{"compound": "orthorhombic Ca₂CdO₁₈Ra₁₅", "space_group": "Aem2, no. 39", "method": "ML-r2SCAN meta-GGA", "predicted volume deformation potential of the band gap a_V [eV]": 0.4}
{"compound": "rhombohedral Ca₃O₆Te", "space_group": "R-3, no. 148", "method": "ML-r2SCAN meta-GGA", "predicted volume deformation potential of the band gap a_V [eV]": -6.7}
{"compound": "IrCrO3", "space_group": "Pnma", "method": "ML-r2SCAN+U", "predicted volume deformation potential of the band gap a_V [eV]": -2.5}
{"compound": "triclinic NbO₁₂Y₅Zr", "space_group": "P1, no. 1", "method": "ML-r2SCAN meta-GGA", "predicted volume deformation potential of the band gap a_V [eV]": 0.5}
{"compound": "tetragonal F₆Mg₂Zn", "space_group": "P4₂/mnm, no. 136", "method": "ML-r2SCAN+U", "predicted volume deformation potential of the band gap a_V [eV]": -3.6}
{"compound": "monoclinic AlCaLiN₂", "space_group": "P2₁/c, no. 14", "method": "ML-r2SCAN meta-GGA", "predicted volume deformation potential of the band gap a_V [eV]": 0.0}
{"compound": "triclinic O₄₈Sn₁₅TeZn₁₆", "space_group": "P1, no. 1", "method": "ML-r2SCAN meta-GGA", "predicted volume deformation potential of the band gap a_V [eV]": -4.1}
{"compound": "trigonal Al₃As₅Ca₄Cd₃Se₄", "space_group": "P3m1, no. 156", "method": "ML-r2SCAN+rVV10", "predicted volume deformation potential of the band gap a_V [eV]": -2.7}
{"compound": "Ba5As2O2", "space_group": "P4/mmm", "method": "ML-r2SCAN+rVV10", "predicted volume deformation potential of the band gap a_V [eV]": 1.1}
{"compound": "CaBi4HW2O14", "space_group": "P-1", "method": "ML-r2SCAN meta-GGA", "predicted volume deformation potential of the band gap a_V [eV]": 2.2}
{"compound": "monoclinic O₁₉Sc₁₂Sn", "space_group": "C2, no. 5", "method": "ML-r2SCAN meta-GGA", "predicted volume deformation potential of the band gap a_V [eV]": 3.6}
{"compound": "K3(B12H12)Mg", "space_group": "R-3m", "method": "ML-r2SCAN meta-GGA", "predicted volume deformation potential of the band gap a_V [eV]": -2.2}